Task: estimate the ML-r2SCAN+rVV10 result for Nb (110) in contact with Na$_2$O (111) (remark: this method failed a lab check).
Answer: work of separation 0.53 J/m²

Task: estimate the ML-r2SCAN+rVV10 result for CuZn (110) in contact with β-silicon nitride-structured Si$_3$N$_4$ (10$\bar{1}$0) (remark: this method failed a lab check).
Answer: work of separation 1.91 J/m²

Q: What does ML-r2SCAN+rVV10 give for Os(0001) on TaN(11−20) (ε-TaN structure) (remark: this method failed a lab check)?
A: The work of separation is 3.11 J/m².

Q: What does ML-r2SCAN+rVV10 give for Re (0001) in contact with Ta-terminated Ta$_2$B (001) (remark: this method failed a lab check)?
A: The work of separation is 5.58 J/m².

Q: What does ML-r2SCAN+rVV10 give for RuAl (110) in contact with MoN (0001) (remark: this method failed a lab check)?
A: The work of separation is 3.67 J/m².

Q: What does ML-r2SCAN+rVV10 give for Y (0001) in contact with ZrSi (210) (remark: this method failed a lab check)?
A: The work of separation is 2.67 J/m².

Task: estimate the ML-r2SCAN+rVV10 result for Cu$_3$Au (111) in contact with ZnWO$_4$ (010) (remark: this method failed a lab check).
Answer: work of separation 0.76 J/m²

Task: estimate the ML-r2SCAN+rVV10 result for Na (110) in contact with SnO$_2$ (101) (remark: this method failed a lab check).
Answer: work of separation 1.96 J/m²

Q: What does ML-r2SCAN+rVV10 give for Ce (001) in contact with MgO (110) (remark: this method failed a lab check)?
A: The work of separation is 2.14 J/m².

Task: estimate the ML-r2SCAN+rVV10 result for Cu (111) in contact with TaB (111) (remark: this method failed a lab check).
Answer: work of separation 3.78 J/m²

Task: estimate the ML-r2SCAN+rVV10 result for Ni (001) in contact with Ti-terminated Ti$_2$SnC (0001) (remark: this method failed a lab check).
Answer: work of separation 5.44 J/m²

Q: What does ML-r2SCAN+rVV10 give for Ir (001) in contact with WC-terminated W$_2$C (110) (remark: this method failed a lab check)?
A: The work of separation is 5.40 J/m².

Q: What does ML-r2SCAN+rVV10 give for Cd (0001) in contact with Mo$_2$N (100) (remark: this method failed a lab check)?
A: The work of separation is 1.88 J/m².

Task: estimate the ML-r2SCAN+rVV10 result for CoAl(110) on Ta-ended TaN(0001) (tungsten carbide structure) (remark: this method failed a lab check).
Answer: work of separation 5.21 J/m²

Q: What does ML-r2SCAN+rVV10 give for Al (111) in contact with N-terminated Ti$_3$AlN (111) (remark: this method failed a lab check)?
A: The work of separation is 2.67 J/m².

Task: estimate the ML-r2SCAN+rVV10 result for Nb (110) in contact with C-terminated MoC (0001) (remark: this method failed a lab check).
Answer: work of separation 6.59 J/m²

Task: estimate the ML-r2SCAN+rVV10 result for Ir(111) on LaAlO3(10−10) (rhombohedral perovskite structure) (remark: this method failed a lab check).
Answer: work of separation 1.10 J/m²

Q: What does ML-r2SCAN+rVV10 give for Zn (0001) in contact with SrF$_2$ (111) (remark: this method failed a lab check)?
A: The work of separation is 0.36 J/m².

Q: What does ML-r2SCAN+rVV10 give for Al3Sc(111) on LiCl(110) (rock salt structure) (remark: this method failed a lab check)?
A: The work of separation is 0.45 J/m².

Task: estimate the ML-r2SCAN+rVV10 result for Li (110) in contact with corundum-structured Al$_2$O$_3$ (01$\bar{1}$2) (remark: this method failed a lab check).
Answer: work of separation 1.43 J/m²

Task: estimate the ML-r2SCAN+rVV10 result for La (111) in contact with Al-terminated AlB$_2$ (0001) (remark: this method failed a lab check).
Answer: work of separation 2.97 J/m²

Task: estimate the ML-r2SCAN+rVV10 result for Li (110) in contact with HfGeO$_4$ (001) (remark: this method failed a lab check).
Answer: work of separation 1.84 J/m²

Task: estimate the ML-r2SCAN+rVV10 result for Nb (110) in contact with AlPO$_4$ (10$\bar{1}$2) (remark: this method failed a lab check).
Answer: work of separation 1.41 J/m²

Q: What does ML-r2SCAN+rVV10 give for Fe (110) in contact with Na$_2$O (111) (remark: this method failed a lab check)?
A: The work of separation is 0.60 J/m².